Q: What does ML-DFT-r2SCAN give for Ga1 Hf2 Pt2 Sb1 (I-42d)?
A: The minimum lattice thermal conductivity κ_min is 0.671 W m-1 K-1.

Q: What does ML-r²SCAN+rVV10 give for Ca1 La3 Te4 (Cmmm) (remark: probably metallic, and in good metals electrons carry most of the heat)?
A: The minimum lattice thermal conductivity κ_min is 0.436 W m-1 K-1.

Task: estimate the ML-DFT-r2SCAN result for Pt1 Sn4 Y2 (Amm2) (remark: probably metallic, and in good metals electrons carry most of the heat).
Answer: minimum lattice thermal conductivity κ_min 0.504 W m-1 K-1

Task: estimate the ML-DFT-r2SCAN result for Al2 Au12 Ca1 In3 Zn3 (Immm) (remark: probably metallic, and in good metals electrons carry most of the heat).
Answer: minimum lattice thermal conductivity κ_min 0.446 W m-1 K-1

Task: estimate the ML-DFT-r2SCAN result for La3ScIn4 (P4/mmm) (remark: probably metallic, and in good metals electrons carry most of the heat).
Answer: minimum lattice thermal conductivity κ_min 0.440 W m-1 K-1

Task: estimate the ML-DFT-r2SCAN result for Al1 Ba2 In3 Zn4 (P-4m2) (remark: probably metallic, and in good metals electrons carry most of the heat).
Answer: minimum lattice thermal conductivity κ_min 0.506 W m-1 K-1

Q: What does ML-DFT-r2SCAN give for Ga2 Ir1 Y1 (Cmcm) (remark: probably metallic, and in good metals electrons carry most of the heat)?
A: The minimum lattice thermal conductivity κ_min is 0.643 W m-1 K-1.

Q: What does ML-DFT-r2SCAN give for H3 Sc1 (P63/mmc) (remark: probably metallic, and in good metals electrons carry most of the heat)?
A: The minimum lattice thermal conductivity κ_min is 2.51 W m-1 K-1.

Q: What does ML-r²SCAN+rVV10 give for Ca1 La1 Se2 (P4/mmm) (remark: probably metallic, and in good metals electrons carry most of the heat)?
A: The minimum lattice thermal conductivity κ_min is 0.619 W m-1 K-1.

Task: estimate the ML-r²SCAN+rVV10 result for TcBr3 (R-3m).
Answer: minimum lattice thermal conductivity κ_min 0.283 W m-1 K-1

Task: estimate the ML-DFT-r2SCAN result for Hf1 Nb1 Zr14 (Amm2) (remark: probably metallic, and in good metals electrons carry most of the heat).
Answer: minimum lattice thermal conductivity κ_min 0.620 W m-1 K-1

Task: estimate the ML-DFT-r2SCAN result for Sc6GeSb4Se7S4 (Ima2).
Answer: minimum lattice thermal conductivity κ_min 0.647 W m-1 K-1